Surrogate-model predictions for real and hypothetical materials.

ML-DFT-r2SCAN run on Ni3Sb2 [#72] finished: lowest plasmon energy = 17.8 eV
ML-DFT-r2SCAN run on In2CuMg3Sr3 [#189] finished: lowest plasmon energy = 10.3 eV
ML-DFT-r2SCAN run on Cd4AuAg5 [#2] finished: lowest plasmon energy = 7.6 eV
ML-DFT-r2SCAN run on Ni3Sc13Sm4Li [#216] finished: lowest plasmon energy = 12.2 eV
ML-DFT-r2SCAN run on AlY2LaC [#123] finished: lowest plasmon energy = 11.9 eV
ML-DFT-r2SCAN run on BaMg4Cu4 [P42/nmc] finished: lowest plasmon energy = 9.8 eV
ML-DFT-r2SCAN run on Ti9In2S11 [#167] finished: lowest plasmon energy = 18.6 eV
ML-DFT-r2SCAN run on Cr2Ga5Nb5 [#12] finished: lowest plasmon energy = 18.6 eV
ML-r2SCAN+rVV10 run on Y4IrSbTe2 [P2/m] finished: lowest plasmon energy = 14.7 eV
ML-DFT-r2SCAN run on InFe2Pa2 [#65] finished: lowest plasmon energy = 14.5 eV
ML-DFT-r2SCAN run on AlFe2F6 [#12] finished: lowest plasmon energy = 1.9 eV
ML-DFT-r2SCAN run on Mg3Cr [#194] finished: lowest plasmon energy = 11.9 eV
ML-DFT-r2SCAN run on Y2Hf2Ge [Cmc21] finished: lowest plasmon energy = 14.9 eV
ML-DFT-r2SCAN run on Mg4RuSr [#51] finished: lowest plasmon energy = 10.2 eV
ML-DFT-r2SCAN run on PdHoGe [#62] finished: lowest plasmon energy = 15.3 eV
ML-DFT-r2SCAN run on Zn7Cu7SiIr2 [#8] finished: lowest plasmon energy = 15.3 eV
ML-DFT-r2SCAN run on RuGa6Zn2 [#12] finished: lowest plasmon energy = 14.7 eV
ML-DFT-r2SCAN run on La3Pd3Zn [Cmcm] finished: lowest plasmon energy = 11.0 eV
ML-DFT-r2SCAN run on V28S24N3 [#12] finished: lowest plasmon energy = 20.7 eV
ML-DFT-r2SCAN run on Ir2CaAs2 [#155] finished: lowest plasmon energy = 17.7 eV
ML-DFT-r2SCAN run on Ga2Au3PdLa2 [#156] finished: lowest plasmon energy = 12.0 eV
ML-DFT-r2SCAN run on Ru2SnNi2La3 [#166] finished: lowest plasmon energy = 12.3 eV
ML-DFT-r2SCAN run on Ga2Ba3Ge4 [#12] finished: lowest plasmon energy = 11.5 eV
ML-DFT-r2SCAN run on LaMgBaY [#99] finished: lowest plasmon energy = 9.2 eV